{"compound": "InCo2Ca2", "space_group": "Cmmm, no. 65", "method": "ML-r²SCAN", "interband ε2 (0.75 eV)": 26.6}
{"compound": "interface of Al0.25Ga0.75As0.875P0.125 with AlP, (001) orientation, at the in-plane lattice constant of GaP", "method": "ML-HSE06+SOC", "estimated second layer's gap [eV]": 2.23}